Machine-learning estimates, not calculations

Calculations on the V_Ga defect and Sr substituting for Ga on neighbouring sites in β-Ga2O3 with surrogate HSE06 yield an equilibrium binding energy at the conduction band's bottom of -0.39 eV. Calculations on the +2 state of Mn atom at an interstitial site in SiGe (ordered zinc-blende) with ML-r2SCAN yield a migration barrier of 0.73 eV. With ML-predicted HSE06, we obtain for C occupying one Se site and substitutional Na on the W site on neighbouring sites in 2H-WSe2 [P63/mmc] a neutral complex dissociation energy of 1.36 eV. With ML-predicted HSE06, we obtain for an As atom occupying an In site paired with Ca at an In site in zinc-blende InP (remark: shallow levels aren't counted) a +1/0 transition level relative to the CBM (downward) of 0.47 eV. Calculations on vanadium migration by the interstitial mechanism in SiC [P63mc] (4H, charge +1) with ML-estimated HSE06 yield a migration barrier of 3.08 eV. Calculations on the Na_Ga-Sr_Ga complex in InGaZnO4 [P2/m] (an ordered alloy) with ML-predicted HSE06 yield a binding energy (positive if they attract) (between neutral defects) of 0.86 eV. Calculations on a La atom occupying a Hf site paired with Mo substituting for Hf in monoclinic HfO2 with ML-predicted HSE06 (remark: shallow levels aren't counted) yield a transition level above valence band (+1/0) of 2.84 eV. With ML-predicted r2SCAN, we obtain for Te substituting P and migrating via a P vacancy in charge state -2 in GaP (zinc-blende) an activation energy for migration of 3.36 eV. With ML-predicted HSE06, we obtain for the 1NN complex of C on the O sublattice with one As atom in place of a host Al atom in sapphire (Al2O3) a binding energy for all-neutral constituents of 3.61 eV. With ML-HSE06, we obtain for substitutional F on the O site immediately neighbouring the Cu interstitial in α-quartz SiO2 [P3221] a binding energy of the pair in charge state -2 of 0.07 eV. With estimated HSE06, we obtain for Fe on Al's site next to interstitial Fe in zinc-blende AlAs a binding energy (Fermi level at the conduction band's bottom) of 0.43 eV. Calculations on migration of interstitial phosphorus in In2O3 [Ia-3] (bixbyite, charge +1) with surrogate r2SCAN yield a migration barrier of 1.57 eV.